Surrogate-model predictions.

Calculations on the (001) surface of SrMg8Nb4N15 [P2/m] with ML-r²SCAN yield a surface energy of 0.8 J/m2.
Calculations on ZnSiAsP(010) [Cc] (from the bulk band edges) with ML-HSE06 yield an ionization energy of 5.6 eV.